Output of a DFT surrogate for real and hypothetical materials.

[ML-HSE] Cu2Mg5V2O12 (C2/m): estimated energy gap = 3.4 eV
[ML-GW (G0W0@r2SCAN)] B2V2O7 (C2/m): estimated energy gap = 1.3 eV
[ML-HSE] AgMoF6 (Immm): estimated energy gap = 1.9 eV
[ML-G0W0 with spin-orbit coupling] Sr2Li4Mg2As5P5 (Cm): estimated energy gap = 1.0 eV
[ML-HSE] CuNiVO4 (Cmcm): estimated energy gap = 2.4 eV
[ML-HSE] FeAl(PO4)2 (C2): estimated energy gap = 4.6 eV
[ML-HSE] C16H10Cl4O6Mg (P-1): estimated energy gap = 4.1 eV
[ML-evGW0] HfMg6VCr4CuS16 (P-1): estimated energy gap = 1.2 eV
[ML-HSE] Sc16Ge15NbO56 (R-3m): estimated energy gap = 1.9 eV
[ML-HSE06+D3] Ga2As2Se3S5 (P2_1): estimated energy gap = 2.3 eV
[an ML model of an optimally tuned hybrid with spin-orbit coupling] Sr6Se5S (C2/m): estimated energy gap = 3.8 eV
[ML-HSE] CoCrSi (I4mm): estimated energy gap = 0.0 eV
[ML-GW (G0W0@HSE06)] K4Na4GePbO8 (P-1): estimated energy gap = 4.7 eV
[an ML model of an optimally tuned hybrid with spin-orbit coupling] Ag2BeGeTe2S2 (C2): estimated energy gap = 1.5 eV
[ML-HSE] LiBi2 (C2/m): estimated energy gap = 0.0 eV
[ML-HSE] MnTi4SnO12 (Cmmm): estimated energy gap = 2.6 eV